Surrogate-model predictions for known or invented materials (not calculations)

CoNi3B2(113) (Fmm2) by ML-RPBE -> sulfur adsorption energy calculated with the RPBE functional -1.65 eV